Estimated by a model fitted to DFT

Im-3m Ta(110) on Fm-3m PbTe(100) / estimated r2SCAN+rVV10 (remark: this method failed a lab check: work of separation) / work of separation 2.55 J/m²
Pd(001) on Mo2N(100) (anti-anatase structure) / estimated r2SCAN+rVV10 (remark: this method has passed no lab check, and failed one on pairs that react) / work of separation 3.72 J/m²
tetragonal CoPt(100)/pyrochlore Ca2Nb2O7(110) interface / estimated r2SCAN+rVV10 (remark: this method failed a lab check: work of separation) / work of separation 1.3 J/m²
oP10-CrB4(101)/body-centered tetragonal In(001) interface / estimated r2SCAN+rVV10 / work of separation 1.82 J/m²
tetragonal CuAl2(101)/tetragonal TaP(001) interface / estimated r2SCAN+rVV10 / work of separation 3.86 J/m²
I41/amd Sn(110) on I4/mcm Hf2Si(101) / estimated r2SCAN+rVV10 / work of separation 2.7 J/m²
cubic LaZn(110)/tetragonal Zr3Si(100) interface / estimated r2SCAN+rVV10 / work of separation 2.53 J/m²
monoclinic Al2O3(100)/orthorhombic GeSe(100) interface / estimated r2SCAN+rVV10 / work of separation 0.41 J/m²
Na(110) in contact with TaSi2(0001) / estimated r2SCAN+rVV10 (remark: this method has passed no lab check, and failed one on pairs that react) / work of separation 1.23 J/m²
cubic Yb(100)/cubic Cs2PbCl6(100) interface / estimated r2SCAN+rVV10 (remark: this method failed a lab check: work of separation) / work of separation 1.98 J/m²
Al(111) in contact with ZrSi(111) / estimated r2SCAN+rVV10 (remark: this method has passed no lab check, and failed one on pairs that react) / work of separation 2.21 J/m²
tetragonal SrTiN2(001)/chalcopyrite CaGeN2(001) interface / estimated r2SCAN+rVV10 / work of separation 1.78 J/m²
D022 NbGa3(001)/orthorhombic SrRuO3(100) interface / estimated r2SCAN+rVV10 / work of separation 2.49 J/m²
fcc Ag(110)/hexagonal TaS2(0001) interface / estimated r2SCAN+rVV10 / work of separation 1.34 J/m²
rhombohedral SrSn2As2(0001)/cubic DyH2(110) interface / estimated r2SCAN+rVV10 / work of separation 0.78 J/m²
monoclinic TaAs2(20-1)/cubic AgCl(100) interface / estimated r2SCAN+rVV10 (remark: this method failed a lab check: work of separation) / work of separation 0.87 J/m²
Ag(001) in contact with VSi-terminated V3Si(001) / estimated r2SCAN+rVV10 (remark: this method has passed no lab check, and failed one on pairs that react) / work of separation 2.58 J/m²
hexagonal TiB2(10-12)/monoclinic Ga2O3(100) interface / estimated r2SCAN+rVV10 (remark: this method failed a lab check: work of separation) / work of separation 1.79 J/m²
TiO2(112) [I4_1/amd]/cubic SrTiO3(110) interface / estimated r2SCAN+rVV10 / work of separation 1.59 J/m²
R-3m PtCoO2(01-12) on Fm-3m ZrO2(110) / estimated r2SCAN+rVV10 (remark: this method failed a lab check: work of separation) / work of separation 1.49 J/m²
Pm-3m HoRh(110) on P21/m PbTi3O7(100) / estimated r2SCAN+rVV10 (remark: this method failed a lab check: work of separation) / work of separation 1.72 J/m²
L12 NbIr3(110)/cubic ZrRu(100) interface / estimated r2SCAN+rVV10 / work of separation 5.36 J/m²
cubic PtAl(111)/trigonal CaIr2P2(0001) interface / estimated r2SCAN+rVV10 (remark: this method failed a lab check: work of separation) / work of separation 2.89 J/m²
orthorhombic LaRh(111)/tetragonal Mo2B(211) interface / estimated r2SCAN+rVV10 / work of separation 3 J/m²
I4/mcm Hf2Ge(112) on C2/m Ta2Te3(20-1) / estimated r2SCAN+rVV10 / work of separation 1.38 J/m²
Os(0001) in contact with RuB2(210) / estimated r2SCAN+rVV10 (remark: this method has passed no lab check, and failed one on pairs that react) / work of separation 4.21 J/m²
monoclinic Pd7Se2(10-1)/antifluorite Ir2P(100) interface / estimated r2SCAN+rVV10 / work of separation 3.4 J/m²
cubic DyH2(111)/B2 ErMg(100) interface / estimated r2SCAN+rVV10 / work of separation 1.6 J/m²
orthorhombic Ru5Si3(110)/cubic ScPd3(110) interface / estimated r2SCAN+rVV10 / work of separation 4.21 J/m²
CsCl-type TmTl(110)/tetragonal SrMoO4(001) interface / estimated r2SCAN+rVV10 (remark: this method failed a lab check: work of separation) / work of separation 1.38 J/m²
cubic V3Si(100)/rhombohedral MgCN2(11-20) interface / estimated r2SCAN+rVV10 (remark: this method failed a lab check: work of separation) / work of separation 1.28 J/m²
P4/mbm V3B2(100) on Cmcm VB(010) / estimated r2SCAN+rVV10 / work of separation 6.79 J/m²